Surrogate-model predictions for real and hypothetical materials.

NaCd5SbP4 in P3, (12-31) surface; ML-r2SCAN; surface energy per unit area: 0.5 J/m²
HfSiS–single-layer WSSe (Se side down) interface; ML-r2SCAN+rVV10 with HSE06 band edges (remark: this method failed a lab check); Ec − EF at the interface: 1.5 eV
monoclinic H3SbO4 in #13; ML-r2SCAN; electron effective mass: 0.5 m_0
monoclinic CaP2O6 in #14; ML-r2SCAN; hole mass: 10 m_0